Estimates, from a fitted model

For each compound: ML-estimated highest phonon frequency [cm⁻¹]; ML-estimated enthalpy of formation from the elements [eV atom⁻¹]; ML-estimated total thermal conductivity [W/(cm K)]; ML-estimated volume per atom [Å³]; ML-estimated Debye temperature [K]
Bi4Co3Nd3O23Pt4: 662 -1.6 0.0208 12.9 329
NiRh2O4: 631 -1.0 0.075 10.8 367
Co2Lu7Te2: 193 -0.71 0.0134 24 201
Cs5AlPd2F16: 637 -2.6 0.0086 18.8 187
CaCl8K2Pt: 345 -1.7 0.0076 27 168
C2Gd6O11: 1165 -3.3 0.0241 13.5 365
H0.5V0.96Y0.04O2: 1469 -2.3 0.0318 9.5 565
Al6Li2O11Zn: 848 -3.1 0.0500 9.3 758
FeO7SV: 1305 -1.9 0.0310 12.8 419
Cs0.97K0.03AuS2O8: 1217 -1.4 0.0231 15.6 214
FOPr: 439 -4.2 0.0490 15.2 385
BaFe4S8Zn (Fd-3m, #227): 413 -0.9 0.0220 21 282
C6Li6MnNa2Rb: 1303 -0.04 0.0287 15.2 364
Rb3TlBr6: 170 -1.5 0.00405 38 112
Co6MgO25P6Y2: 1129 -2.5 0.0294 11.4 562
Ag2Cl6FSb: 443 -0.9 0.00394 25 143
Sm0.82La0.18Fe3B4O12: 1300 -2.5 0.052 10.0 534
BaCrNO4: 1180 -1.9 0.0190 14.5 314
F21K2P3V2: 905 -3.0 0.0147 14.3 258
NiO1.6S0.4 (Pa-3, #205): 912 -1.3 0.058 10.6 508
ClCu3O3Te: 626 -0.77 0.0085 15.5 220
Ge3S9SnSr: 436 -0.76 0.0082 24 247
K6O18S3W2: 1238 -2.1 0.0128 15.7 256
B2Cl9La5: 576 -2.2 0.0431 26 227